At the ML-r2SCAN meta-GGA level, orthorhombic YSc3As4 (space group Cmmm, No. 65) shows a reflectance (650 nm) of 41.5 %.

According to ML-r2SCAN meta-GGA, triclinic LaCoMg (space group P1, No. 1) has a reflectance (650 nm) of 57.3 %.

According to ML-r2SCAN meta-GGA, tetragonal Ca4IrAu (space group I4/mcm, No. 140) has a reflectance (650 nm) of 59.7 %.

At the ML-r2SCAN meta-GGA level, trigonal ScRh2Ga3 (space group P3m1, No. 156) shows a reflectance (650 nm) of 52.3 %.